ML estimates (not simulated directly).

compound	space group	method	shear modulus [GPa]
CaTiBiGe	No. 216	ML-DFT (r2SCAN)	16
Zr3Cu4Ge6	No. 139	ML-DFT (r2SCAN)	77